To the reader: each result here is what a machine-learned model estimates the named functional would give, not a calculation or measurement. Some random noise has been added.

Surrogate HSE predicts the binding energy for neutral defects (energy released on pairing) for substitutional N neighboring substitutional O (NGe–OGe) in Ge to be 1.6 eV.
For the complex binding energy (neutral defects, energy cost of separating the pair) for a F–Pd defect pair (F<sub>N</sub>–Pd<sub>i</sub>) in h-BN, the surrogate HSE value is about 4.6 eV.
With surrogate r²SCAN, the segregation energy (final minus initial energy as the dopant leaves the semiconductor interior for the best interface site) for interstitial Cl at the boundary between silicon (110) and a film of Ta5B6 (remark: an idealized interface) is -2.7 eV.
The surrogate r²SCAN+rVV10 prediction for the interfacial work of separation of cadmium (0001) on lithium niobate (11-20) (lithium niobate type) with an amount of Al equivalent to 1 ML trapped beneath the film (remark: this method failed a lab check: a work of adhesion's change between two substrates) is 1.0 J/m^2.
If surrogate r²SCAN+rVV10 is used for molybdenum (110) bonded to C-terminated ditungsten carbide (110) (ζ-Fe2N type) with an amount of C equivalent to 0.42 ML in between (remark: this method has passed no lab check, and failed one on pairs that react), the resulting film-substrate work of separation (including relaxation, with the impurity remaining on the surface where it is more stable) is 3.71 J/m^2.
As for indium (101) in contact with alumina (0001) (corundum structure) across an interface containing O at an areal density of 7.7 nm^-2 (remark: this method failed a lab check: a work of adhesion's change between two substrates), the relaxed interfacial work of separation with surrogate r²SCAN+rVV10 comes out at about 2.1 J/m^2.
For the interface between palladium (111) and PtCoO2 (11-20) (delafossite type) containing F impurities at 1.2e15 cm⁻² (remark: this method has passed no lab check, and failed one on pairs that react), surrogate r²SCAN+rVV10 gives the relaxed work of separation as 2.7 J/m^2.
For Ti at an interstitial site in the interfacial region of erbium/silicon (001) (remark: an idealized interface), surrogate r²SCAN gives the minimum segregation energy (interface minus semiconductor interior, at the most favourable site) as -0.9 eV.
Next is platinum (111) deposited over H at 10.3 atoms per nm² on zirconia (001) (tetragonal zirconia structure) (remark: this method failed a lab check: a work of adhesion's change between two substrates), where surrogate r²SCAN+rVV10 puts the relaxed work of separation (impurity left on the energetically preferred surface) at 0.7 J/m^2.
For the O_i defect attached to a complex of one vacancy and one B on adjoining lattice sites in diamond-cubic germanium (Fd-3m), the capture energy (drop in energy on adding one neutral interstitial to the neutral cluster) expected from surrogate HSE is 2.4 eV.
Within surrogate HSE, the binding energy (positive if they attract) (between neutral defects) for Re on Ge's site next to interstitial F in diamond-cubic Ge (Fd-3m) comes to 1.5 eV.
[surrogate HSE] The binding energy (positive if they attract) (between neutral defects) for a Sr vacancy paired with substitutional Bi on the O site in antiferrodistortive TiSrO₃ is 5.4 eV.
Result for Br on Si's site next to Li on Si's site in diamond cubic Si (Fd-3m), surrogate HSE level, Eb (neutral defects, positive = bound): about 3.9 eV.
